# Surrogate-model predictions for possibly hypothetical materials (not simulated directly)

ML-r²SCAN+rVV10 predicts that a film of hexagonal Ba4Ta2O9(0001) on hexagonal InN(11-20) (remark: this method failed a lab check) has an ideal work of separation (W_sep) of 0.85 J/m². ML-r²SCAN+rVV10 gives a film of orthorhombic TlAgTe(001) on monoclinic ZnV2O6(001) (remark: this method failed a lab check) an ideal work of separation (W_sep) of 0.49 J/m². ML-r²SCAN+rVV10 predicts that a film of cubic NiMnSb(111) on tetragonal CuAlSe2(101) (remark: this method failed a lab check) has an ideal work of separation (W_sep) of 1.50 J/m². ML-r²SCAN+rVV10 predicts that a film of orthorhombic GeS(100) on rhombohedral RbDyO2(10-14) (remark: this method failed a lab check) has an ideal work of separation (W_sep) of 0.65 J/m².